Machine-learning estimates for known or invented materials (not calculations):

Crystal & Space group & Theory & Long-wavelength birefringence \\
\hline
CuAlSi2N4 & Pc & ML-r2SCAN+rVV10 shifted to the HSE06 gap & 0.024 \\